Rough figures, taken from calculations and perturbed at random

Q: What does approximate HSE06 give for the W_Hf substitutional defect in the first coordination shell of substitutional Ca on the Hf site in baddeleyite-type HfO2?
A: The binding energy (positive if they attract) (Ca_Hf(-2) + W_Hf(+2) → Ca_Hf–W_Hf(0)) is 1.42 eV.

Task: estimate the approximate HSE06 result for H at an interstitial site next to one C atom in place of a host N atom in wurtzite AlN.
Answer: fixed-charge binding energy for C_N(0) + H_i(+1) → C_N–H_i(+1) 0.23 eV

Q: What does approximate HSE06 give for B at a site normally held by Si immediately neighbouring a single Mn interstitial in silicon?
A: The binding energy (attraction positive) for B_Si(-1) + Mn_i(+2) → B_Si–Mn_i(+1) is 0.94 eV.